ML estimates for possibly hypothetical materials (not calculations).

We ran ML-r2SCAN+rVV10 on TeS (space group P1) and found that its CBM effective mass is 0.44 m₀.
When a bilayer of VCl3 is calculated with ML-r2SCAN+rVV10 (remark: this method failed a lab check), the ideal work of separation is 0.199 J/m².
When the (10-2) surface of RbTlAuF6 (space group P21/c) is calculated with ML-r²SCAN, the specific surface energy is 0.20 J/m².
When ZrMn2Al2Zn6Pt5 (space group Pm) is calculated with ML-r²SCAN, the estimated band gap is 0.00 eV.
We ran ML-r2SCAN with HSE06 band edges on a Te antisite on the Bi site in In5Bi3Sb6Te12S9 (space group C2/m) (under the most favorable growth conditions for the defect) (remark: further charges may be stable) and found that its formation energy with the Fermi level at midgap is 0.56 eV.
When amorphous HfO2 with a RuFe overlayer is calculated with ML-r²SCAN (remark: a learned potential made the glass; this method failed a lab check), the effective work function is 4.32 eV.
We ran ML-r2SCAN with HSE06 band edges on a Lu antisite on the Ba site in BaLu2O4 (space group Pnma) (under the most favorable growth conditions for the defect) (remark: further charges may be stable) and found that its formation energy with the Fermi level at midgap is -0.18 eV.
When 1L-BiOBr in contact with CoSi2(111) is calculated with ML-r2SCAN+rVV10, the work of separation without relaxation is 0.28 J/m².
We ran ML-r²SCAN on Bi4W3O15 (space group Ima2) and found that its CBM effective mass is 2.31 m₀.
When the Pt3Sn(111)–ZnWO4(010) interface is calculated with ML-r2SCAN+rVV10 with HSE06 band edges, the barrier height Φ_Bn is 0.99 eV.
When amorphous Se74Ta13Si13 oxide is calculated with ML-r²SCAN (remark: a learned potential made the glass), the static dielectric constant ε_0 is 10.4.
We ran ML-HSE on CaSF6 (space group C2) and found that its estimated band gap is 6.24 eV.
When Co2Si3O8 (space group Pmn21) is calculated with ML-r²SCAN (remark: without LO-TO splitting), the highest Γ-point phonon frequency is 1135 cm^-1.
When Sc6Mn2Sb (space group P2/m) is calculated with ML-rev-vdW-DF2, the estimated band gap is 0.00 eV.
When Sc2Ti4GaSe4S3 (space group C2/m) is calculated with ML-HSE, the estimated band gap is 0.00 eV.
When Rb3GeSe3 (space group C2/c) is calculated with ML-r2SCAN+rVV10 (remark: without LO-TO splitting), the highest Γ-point phonon frequency is 293 cm^-1.
When the GeAsSe(001)/SrGeO3(11-1) heterointerface is calculated with ML-r2SCAN+rVV10 with HSE06 band edges, the valence band lineup (GeAsSe measured from SrGeO3) is 1.95 eV.
We ran ML-r2SCAN+rVV10 with HSE06 band edges on 1L-Bi2Se3 in contact with Tl(0001) (remark: this method failed a lab check) and found that its barrier height Φ_Bn is -0.89 eV.
We ran ML-r²SCAN on Ti(SeO3)2 (space group P21/c) (T = 300 K) and found that its lattice contribution to thermal conductivity in the isotopically pure limit is 1.55 W/(m K).
When Li2CuInF7 (space group Imma) is calculated with ML-r²SCAN, the heat of formation is -2.66 eV atom⁻¹.
We ran ML-r2SCAN+rVV10 with HSE06 band edges on Al vacancy in ZnAl2S4 (space group Fd-3m) (remark: further charges may be stable) and found that its trap level E_t − E_v (0/-1) is 1.29 eV.
We ran an ML model of a dielectric-dependent hybrid with spin–orbit coupling on the interface of PbSnxTi1−xO3 (x = 0.5) with Ba0.5Pb0.5Zr0.5Ge0.5O3, coherently strained to (001)-oriented KTa0.5Sb0.5O3 (remark: this method failed a lab check) and found that its conduction band lineup (Ba0.5Pb0.5Zr0.5Ge0.5O3 measured from PbSn0.5Ti0.5O3) is 0.99 eV.
We ran ML-HSE on Ca12ScZrTi4O7N11 (space group Pm) and found that its estimated band gap is 2.75 eV.
When a film of PdHg(110) on NiMnSb(100) is calculated with ML-r2SCAN+rVV10 (remark: this method failed a lab check), the work of separation W_sep is 2.51 J/m².